Estimates, from a fitted model

For each compound: ML-estimated coefficient of linear thermal expansion [10⁻⁶ K⁻¹]; ML-estimated maximum zone-centre phonon frequency [THz]; ML-estimated formation enthalpy [eV/atom]; ML-estimated bulk modulus [GPa]; ML-estimated rigidity [GPa]
RbInBr₄, 32, 6.8, -1.40, 10.4, 5.1
Zr₂MnN, 9, 17, -0.97, 152, 79
Zr₃SnO₈, 6.2, 22, -3.34, 192, 77
NbCr₂S₄ (space group C2/m), 12, 12, -1.05, 80, 47
Al2GeO5, 7.3, 30, -2.93, 155, 90
Ho₂SnSi₂, 13, 11, -0.73, 79, 45
Sc₀.₉₇Hf₀.₀₃, 10, 6.9, -0.13, 57, 30
Ca2N3, 18, 45, -0.64, 76, 38
Lu₁.₉₉Yb₀.₀₁O₃, 7.8, 19, -3.92, 156, 75
Nb₅V, 7.8, 7.0, -0.02, 160, 37
RbHgIF₇, 31, 18, -1.80, 20.3, 9
LuGa₂, 14, 7.3, -0.63, 82, 52
Dy0.9Sr0.1, 13, 3.9, -0.02, 33.6, 18
NbCrO₃, 7.1, 21, -2.52, 174, 78
IS, 36, 12, 0.05, 9.1, 5.3
Fe₂Ru₂O₇, 7.1, 21, -1.37, 239, 90
CeZn₃, 16, 5.7, -0.36, 68, 34
BaNaFeF₆, 17, 17, -3.22, 42.5, 20